Compound & Symmetry & System & Theory & Monoisotopic lattice thermal conductivity [W/(m·K)] \\
\hline
LiAsSe & Pnma & absolute temperature 300 K & ML-r2SCAN meta-GGA & 3.1 \\